According to ML-r2SCAN meta-GGA, AgAsCO₂F₆ (#14) has a single-crystal elastic constant C44 of 6 GPa.
At the ML-r2SCAN meta-GGA level, RhCu₆Si₂ (#123) shows a single-crystal elastic constant C44 of 94 GPa.
At the ML-r2SCAN meta-GGA level, La₄Y₂Ag₂SnGe₃ (#216) shows a single-crystal elastic constant C44 of 31 GPa.
According to ML-r2SCAN+rVV10 and r2SCAN, AcMg₃Bi₃ (#148) has a single-crystal elastic constant C44 of 23 GPa.
At the ML-r2SCAN meta-GGA level, Sr2ScGa2 (C2/m) shows a single-crystal elastic constant C44 of 27 GPa.
At the ML-r2SCAN meta-GGA level, YTaSn (P4/nmm) shows a single-crystal elastic constant C44 of 51 GPa.
At the ML-r2SCAN meta-GGA level, Zr9C7N2 (P-31m) shows a single-crystal elastic constant C44 of 180 GPa.
At the ML-r2SCAN meta-GGA level, Sr₇HgO₈ (#225) shows a single-crystal elastic constant C44 of 47 GPa.
According to ML-r2SCAN meta-GGA, Y₁₅AuSi₁₆ (#35) has a single-crystal elastic constant C44 of 58 GPa.
At the ML-r2SCAN meta-GGA level, ReAl₁₂ (#204) shows a single-crystal elastic constant C44 of 77 GPa.
According to ML-r2SCAN meta-GGA, Al₄O₅ (#147) has a single-crystal elastic constant C44 of 83 GPa.
At the ML-r2SCAN+rVV10 level, Ag₃Bi₃InSe₈ (#166) shows a single-crystal elastic constant C44 of 19 GPa.